Machine-learning estimates, not calculations

## Na(110) on SnO2(101) (rutile structure)
ML-predicted r2SCAN+rVV10 results
remark: this method failed a lab check: a work of adhesion's change between two substrates
work of interfacial separation per unit area: 2.12 J/m²

## P63/mmc GaS(0001) on R-3m BaSiF6(11-20)
ML-predicted r2SCAN+rVV10 results
interface separation energy: 0.21 J/m²

## Lu2WO6 (101) covered by TiIr3 (110)
ML-predicted r2SCAN+rVV10 results
remark: this method failed a lab check: work of separation
interface separation energy: 2.1 J/m²

## Cmcm CaSO4(010) on F-43m SiC(100)
ML-predicted r2SCAN+rVV10 results
interface separation energy: 0.8 J/m²

## NbAs2 (20-1) covered by FePt (101)
ML-predicted r2SCAN+rVV10 results
interface separation energy: 2.77 J/m²

## P63/mmc Ti(10-10) on P63/mmc Tb(10-10)
ML-predicted r2SCAN+rVV10 results
interface separation energy: 2.97 J/m²

## MoO3 (100) covered by HfMo2 (100)
ML-predicted r2SCAN+rVV10 results
remark: this method failed a lab check: work of separation
interface separation energy: 4.21 J/m²

## CaBr2 (100) covered by SiTe2 (01-11)
ML-predicted r2SCAN+rVV10 results
remark: this method failed a lab check: work of separation
interface separation energy: 0.18 J/m²

## I4/mmm In(110) on R3m NiS(02-21)
ML-predicted r2SCAN+rVV10 results
interface separation energy: 1.17 J/m²

## Li2ZrF6 (10-11) covered by NiSi (011)
ML-predicted r2SCAN+rVV10 results
remark: this method failed a lab check: work of separation
interface separation energy: 0.34 J/m²

## Be (0001) in contact with Pd2Si (10−11)
ML-predicted r2SCAN+rVV10 results
remark: this method has passed no lab check, and failed one on pairs that react
work of interfacial separation per unit area: 2.56 J/m²

## P-3m1 HfS2(0001) on P3121 AlAsO4(0001)
ML-predicted r2SCAN+rVV10 results
interface separation energy: 0.38 J/m²

## LaGa2 (10-11) covered by Pd2B (101)
ML-predicted r2SCAN+rVV10 results
interface separation energy: 2.58 J/m²

## Ta (110) in contact with LaGaO3 (010)
ML-predicted r2SCAN+rVV10 results
remark: this method failed a lab check: a work of adhesion's change between two substrates
work of interfacial separation per unit area: 3.54 J/m²

## BiOF (001) covered by GaP (100)
ML-predicted r2SCAN+rVV10 results
interface separation energy: 0.68 J/m²

## Au (110) covered by CoSn2 (110)
ML-predicted r2SCAN+rVV10 results
interface separation energy: 2.11 J/m²

## CaO2H2 (0001) covered by Tc (0001)
ML-predicted r2SCAN+rVV10 results
remark: this method failed a lab check: work of separation
interface separation energy: 0.47 J/m²

## ThSe2 (101) covered by Cu2GeTe3 (010)
ML-predicted r2SCAN+rVV10 results
remark: this method failed a lab check: work of separation
interface separation energy: 0.48 J/m²

## TiAl (101) in contact with Ta-ended tungsten carbide-type TaN (10−11)
ML-predicted r2SCAN+rVV10 results
remark: this method has passed no lab check, and failed one on pairs that react
work of interfacial separation per unit area: 3.91 J/m²

## HgF2 (100) covered by ZrRh3 (111)
ML-predicted r2SCAN+rVV10 results
remark: this method failed a lab check: work of separation
interface separation energy: 3.13 J/m²

## Pt (111) covered by AuZn (100)
ML-predicted r2SCAN+rVV10 results
interface separation energy: 3.89 J/m²

## Pm-3m Ni3Si(100) on P21/m TaS3(10-2)
ML-predicted r2SCAN+rVV10 results
interface separation energy: 2.41 J/m²

## B (10-11) covered by NaNO3 (0001)
ML-predicted r2SCAN+rVV10 results
interface separation energy: 1.9 J/m²

## KNO3 (11-20) covered by NiSi2 (111)
ML-predicted r2SCAN+rVV10 results
remark: this method failed a lab check: work of separation
interface separation energy: 0.42 J/m²